Predictions of a model fitted to DFT for real and hypothetical materials (not simulated directly):

Formula & Symmetry & System & Method & Workfunction [eV] \\
\hline
ZrNi$_{12}$Al$_{3}$ & No. 123 & (103) face & ML-r²SCAN & 4.46 \\
ZrIn$_{2}$GeAs & No. 225 & (331) face & ML-r²SCAN & 4.15 \\